Predictions of a model fitted to DFT for materials that may not exist (not simulated directly).

amorphous aluminum silicon zirconium oxide (Al₀.₆₁Si₀.₃Zr₀.₀₉O₁.₆₉₅) was studied in ML-r²SCAN (remark: a learned potential made the glass), where its static relative permittivity ε_r equals 7.8. monoclinic PdCuAs₆ [C2/m] was studied in ML-r²SCAN, where its rigidity modulus equals 36.7 GPa. Within ML-r²SCAN, HgGeO3 [Pnma] is found to have a mean linear CTE at 300 K of 9.5 ppm/K. Within ML-r²SCAN, a single Zn ↔ Y site swap in monoclinic Y₂ZnPdO₆ [P2₁/c] (charge: 0) is found to have a formation energy of a close antisite pair of 1.86 eV. The (10-1) surface of Mg4Al11Hf4BN20 [P1] was studied in ML-r²SCAN, where its E_surf equals 1.86 J m⁻². triclinic MgCd₆Te₇ [P1] was studied in ML-r²SCAN+rVV10, where its rigidity modulus equals 13.3 GPa. Within ML-r²SCAN+rVV10 with HSE06 band edges, Ti₆O(101̄0) deposited on Fe₂O₃(101̄1) (remark: this method failed a lab check) is found to have a Schottky barrier height for electrons of 1.05 eV. orthorhombic Be₃PoTe₂ [Imm2] was studied in ML-rev-vdW-DF2, where its formation energy from the elements equals -0.24 eV atom⁻¹. Within ML-HSE06, Li on Zn's site in ZnO [F-43m] (remark: further charges may be stable) is found to have a trap level E_t − E_v (-1/0) of 0.11 eV. monoclinic Sr₆Sc₉AlIn₈Au₁₆ [C2/m] was studied in ML-r²SCAN, where its rigidity modulus equals 29.4 GPa. Within ML-r²SCAN, In2TiO5 [Pnma] (remark: without LO-TO splitting) is found to have a maximum zone-center phonon frequency (no LO-TO splitting) of 824 cm^-1. Within ML-r²SCAN, beta-ZnC₂O₄ is found to have an electronic contribution to the dielectric constant from r2SCAN of 3.09. the VSb₂/AlGaAs₂(001) metal-semiconductor junction was studied in ML-r²SCAN, where its specific interfacial energy equals 0.86 J m⁻². Within ML-r²SCAN, orthorhombic AgRa₄F₇ [Imm2] (remark: without LO-TO splitting) is found to have a maximum zone-center phonon frequency (no LO-TO splitting) of 296 cm^-1. Within ML-r²SCAN, the (210) surface of Hf2Nb3Si4 [Pnma] is found to have an E_surf of 2.23 J m⁻². TaCu15Ge4 [P4/mmm] was studied in ML-r²SCAN, where its estimated E_gap equals 0.00 eV. The (0001) face of trigonal Cd₆Ga₂O₉ [P3̄1m] was studied in ML-r²SCAN, where its ionization energy equals 5.76 eV. Zn vacancy migration in ZnTe (ion charge: 2, path: the easiest) was studied in ML-HSE06 on a learned potential's paths, where its diffusion barrier equals 1.29 eV. Within ML-r²SCAN+rVV10, amorphous Si86La7Y7 oxide (remark: a learned potential made the glass) is found to have a dens. of 2.75 g/cm3. the In₀.₂₅Ga₀.₇₅As₀.₁₂₅Sb₀.₈₇₅–In₀.₁₂₅Ga₀.₈₇₅As₀.₄₃₇₅Sb₀.₅₆₂₅ heterointerface (substrate: InP(001)) was studied in ML-HSE06 + spin-orbit coupling (remark: this method failed a lab check), where its barrier height for electrons going from In₀.₂₅Ga₀.₇₅As₀.₁₂₅Sb₀.₈₇₅ to In₀.₁₂₅Ga₀.₈₇₅As₀.₄₃₇₅Sb₀.₅₆₂₅ equals -0.19 eV. Within an ML model of a dielectric-dependent hybrid + spin-orbit coupling, the La₀.₅Y₀.₅Al₀.₅Sc₀.₅O₃–Ba₀.₅Ca₀.₅Sn₀.₂₅Ge₀.₇₅O₃ heterointerface (substrate: AgTa₀.₂₅Nb₀.₇₅O₃(001)) (remark: this method failed a lab check) is found to have a barrier height for electrons going from La₀.₅Y₀.₅Al₀.₅Sc₀.₅O₃ to Ba₀.₅Ca₀.₅Sn₀.₂₅Ge₀.₇₅O₃ of -3.98 eV. Within an ML model of a dielectric-dependent hybrid + spin-orbit coupling, the Ba₀.₅Sr₀.₅Hf₀.₂₅Sn₀.₇₅O₃–SrZr₀.₇₅Ti₀.₂₅O₃ heterointerface (substrate: PbZrO₃(001)) (remark: this method failed a lab check) is found to have a barrier height for holes going from Ba₀.₅Sr₀.₅Hf₀.₂₅Sn₀.₇₅O₃ to SrZr₀.₇₅Ti₀.₂₅O₃ of -0.29 eV. crystalline Hf3WC4 on amorphous HfO2 was studied in ML-r²SCAN (remark: a learned potential made the glass), where its work per unit area to separate the interface without relaxation equals 2.05 J m⁻². triclinic Sc₁₁Ga₂₀CrO₄₈ [P1] was studied in ML-r²SCAN, where its estimated E_gap equals 2.89 eV. Within ML-r²SCAN+U, Sr2MgUO6 [P21/c] (remark: without LO-TO splitting) is found to have a maximum zone-center phonon frequency (no LO-TO splitting) of 752 cm^-1. Na2Tl(CO3)(AsO4) [P63/m] was studied in ML-HSE06, where its estimated E_gap equals 3.30 eV. SrRhIr2 [Imm2] was studied in ML-r²SCAN, where its bulk resistivity at room temperature equals 30.2 uOhm cm. Within ML-r²SCAN, rhombohedral Ba₂ZrTeO₆ [R3m] (at 300 kelvin) is found to have a monoisotopic lattice thermal conductivity of 2.01 W/m-K. tetragonal ScRuGa [I4/mmm] was studied in ML-r²SCAN, where its plasma frequency ω_p equals 2.65 eV. amorphous silicon magnesium yttrium oxide (Si₀.₅₄Mg₀.₄Y₀.₀₆O₁.₅₇) was studied in ML-r²SCAN+rVV10 (remark: a learned potential made the glass), where its dens. equals 2.88 g/cm3. the HfO₂(001) (tetragonal zirconia structure)/Co(0001) interface was studied in ML-r²SCAN+rVV10 with HSE06 band edges, where its Schottky barrier height for electrons equals 1.94 eV. the Sc₂Si₂O₇(110) (thortveitite structure)/Nb(110) interface was studied in ML-r²SCAN+rVV10 (remark: this method failed a lab check), where its ideal work of separation equals 1.53 J m⁻².